compound & space group & method & mean electron effective mass [electron masses] \\
\hline
Ba3CaSn2O6 & C2/c & ML-r²SCAN & 0.7 \\
Ba2(H2PO3)2(N2O4) & C2/c & ML-r²SCAN+rVV10 & 6 \\
NaGa2AsSe2 & I-4m2 & ML-r²SCAN & 0.13 \\
RbHo2Ag3Te5 & Cmcm & ML-r²SCAN+rVV10 & 0.5 \\